formula & method & remark & result \\
\hline
Ga$_{0.75}$In$_{0.25}$P–Ge$_{0.78125}$Si$_{0.21875}$ heterointerface (substrate: Si$_{0.25}$Ge$_{0.75}$(001)) & ML-HSE06 + spin-orbit coupling & this method failed a lab check & barrier height for electrons going from In$_{0.25}$Ga$_{0.75}$P to Si$_{0.21875}$Ge$_{0.78125}$ -0.16 eV \\
Mg$_{2}$Sm$_{2}$O$_{5}$ on a single-layer WSe$_{2}$ substrate & ML-r2SCAN with hybrid band edges & a learned potential made the glass; this method failed a lab check; 4f levels left out & barrier height for electrons going from WSe$_{2}$ to Mg$_{2}$Sm$_{2}$O$_{5}$ 2.55 eV \\